Estimates, from a fitted model

For each compound: ML-estimated fundamental band gap [electron-volts]; ML-estimated bulk modulus B [gigapascals]; ML-estimated melting temperature [kelvin]; ML-estimated Debye characteristic temperature [K]; ML-estimated static dielectric constant
KAl₀.₁₉Ga₀.₈₁Te₂: 1.7 19 1007 162 10.0
Al₄SnS₇: 3.4 32 1288 304 13.6
BaZnSeF: 2.8 52 1349 250 12.5
BiInTe3: 0.29 33 855 149 72
Na₀.₆₅Tl₀.₃₅AsSe₂ [No. 9]: 1.7 21 658 163 20.7
Rb₂BiAgBr₆: 2.1 23 782 139 13.2
GeBiTe3: 0.15 35 840 163 43.2
Sm₂MgS₅Cl₂O₁₃: 5.4 36 885 302 7.6
Mg3PSe4I: 2.6 30 1151 212 10.1
ZrGeSe₀.₈Te₃.₂ [No. 36]: 0.63 30 1174 189 23.6
Al₀.₅₉In₀.₄₁As₀.₇₅Sb₀.₂₅: 1.4 65 1264 291 12.8
Ca₀.₆Be₂.₄N₂: 3.6 130 1930 868 12.6
BiBTe3: 0.45 28 866 148 28.2
Li₂CaY₂Si₂O₉: 6.8 110 1768 578 10.8
Ca₃.₄₃Lu₀.₅₇Bi₃: 0.28 41 1609 184 19.4
BiOsSe: 0.29 120 1488 284 30.2
Cu₃LaTa₃O₁₂: 2.2 170 1832 448 41.0
MoSe₁.₇O₀.₃: 1.5 49 1384 255 13.7
Ga₀.₉₆In₀.₀₄N: 3.1 190 2166 613 10.0
S₁.₂Se₀.₈W: 1.9 56 1611 244 11.7
Ba₂PN₃: 2.9 80 1690 311 17.5
CeSmSe₃: 1.1 72 1835 228 21.1
EuCd1.85Zn0.15P2: 1.2 59 1377 263 19.4
CdAg2(PtS3)2: 1.2 70 1085 202 13.7